Values estimated by a neural network (not first-principles results)

## CaLaRh₄Sb₄ in P4/mmm
ML-r2SCAN meta-GGA results
plasmonic quality factor −ε_1/ε_2 at 633 nm: 0.05

## CeIn2Al2 in I4/mmm
ML-r2SCAN meta-GGA results
magnetisation μ_0M: 0.100 T